Estimates, from a fitted model

For each compound: ML-estimated Debye temperature [kelvins]; ML-estimated linear coefficient of thermal expansion [10⁻⁶/K]
Fe0.53Mn0.47 (Fm-3m), 450, 12.2
silver hydride (AgH), 230, 25.3
Ba0.23Sr0.77Pb3, 130, 21.7
Sr2LiCu3O6, 410, 15.1
Sr8Ga19.94Si26.06, 360, 11.5
Bi1.6Pb0.4Pd, 150, 16.7
K9CrP3N3O3, 270, 26.4
Ca3Ta6Ge3B2O27, 420, 4.7
LiVTiNbTe, 270, 12.1
Ni0.85Cu0.15S2, 410, 11.9
MgGe13, 320, 10.7
GdCoBi, 220, 13.3
FeSnRh, 270, 11.2
Ag3SIO4, 160, 20.8
Li2Pt0.95Ni0.05H6, 370, 30.4
Ba(CdN)2, 310, 12.2
SrNi0.8Ba1.2Si9, 400, 11.6
BaNi2, 180, 14.7
LaGaSn, 310, 15.5
cubic HfHg2 (Fd-3m, No. 227), 180, 14.7
ZrReP, 390, 7.0
Sr21Mn4O18, 320, 15.9
YAlAg, 300, 14.1
Ce13Te24, 200, 15.6
NdSeS, 280, 13.8
ScPTaN3, 560, 7.5
AuOs2, 310, 6.6
BaAs3Cl, 200, 19.1
Zn7Al16Ti6, 500, 14.5
HfBe2, 430, 8.4
Er(Sb3La)4 (Im-3), 210, 14.1
TeSbSc, 270, 14.4